Estimated by a model fitted to DFT

When the Zn_La-V_La complex in hexagonal La2O3 is calculated with surrogate HSE06, the binding energy (positive if they attract) (Zn_La(-1) + v_La(0) → Zn_La–v_La(-1)) is 0.67 eV.

When vacancy-mediated B_Ni (V_Ni partner) in Ni (fcc) is calculated with surrogate r2SCAN, the kinetic barrier to long-range diffusion is 1.08 eV.

When Bi_i(+3) in quartz-type GeO2 is calculated with ML-estimated r2SCAN, the diffusion barrier is 0.91 eV.

We ran ML-estimated HSE06 on the Cr_i defect adjacent to interstitial Cu in SiGe, ordered as zinc blende (the real alloy is random) (remark: shallow levels aren't counted) and found that its ε(0/-1) − E_V is 1.07 eV.

When Ca occupying one In site immediately neighbouring the As-on-Zn substitution in InGaZnO4 (space group P2/m) (an ordered alloy) is calculated with ML-estimated HSE06, the binding energy at E_F = mid-gap is 1.04 eV.

We ran ML-HSE06 on Ba on Hf's site next to interstitial Hf in monoclinic HfO2 (remark: shallow levels aren't counted) and found that its energy of the +2/+1 transition below the conduction band bottom is 1.68 eV.

We ran ML-estimated HSE06 on the Cu_Al substitutional defect paired with one Hf atom in place of a host Al atom at nearest-neighbour distance in α-Al2O3 (remark: shallow levels aren't counted) and found that its CBM-referenced depth of ε(+1/0) is 7.01 eV.

We ran estimated HSE06 on a complex of a Lu_Ga substitution and a vacancy on the Ga site in zinc-blende GaP and found that its binding energy (positive if they attract) (between neutral defects) is 0.36 eV.

When Si occupying one Mo site immediately neighbouring the Cl_S substitutional defect in 2H-MoS2 (space group P63/mmc) is calculated with ML-predicted HSE06, the fixed-charge binding energy for Cl_S(+1) + Si_Mo(-1) → Cl_S–Si_Mo(0) is 0.9 eV.

When interstitial Mn with charge +3 in Si3N4 (β-phase) is calculated with ML-predicted HSE06, the activation energy for migration is 0.3 eV.

When Hf(Cd) diffusing via V(Cd) with charge 0 in CdTe (space group F-43m) (zinc-blende) is calculated with estimated HSE06, the hopping barrier for long-range diffusion is 1.36 eV.

When interstitial N atoms in the -2 charge state in zinc-blende AlAs is calculated with ML-predicted r2SCAN, the hopping barrier for long-range diffusion is 1.54 eV.